Calculated results with some random noise added

- m-hafnium oxide, Y–Lu complex (Y_{Hf}–Lu_{Hf}): approximate HSE06 pair binding energy (positive if bound) for Lu_{Hf}[0] + Y_{Hf}[0] -> (Lu_{Hf}–Y_{Hf})[0] 1.03 eV